Properties predicted by machine learning for known or invented materials.

With ML-r2SCAN+rVV10 shifted to the HSE06 gap, we obtain for triclinic C$_{14}$H$_{14}$BrClO (P$\bar{1}$) a long-wavelength refractive-index anisotropy of 0.30.
Calculations on tetragonal Y-Sc-Mo-Zn compound YScMo$_{4}$Zn$_{2}$ (P4/mmm) with ML-DFT-r2SCAN yield a fraction of daylight transmitted by a 10-nm-thick film of 18.1 %.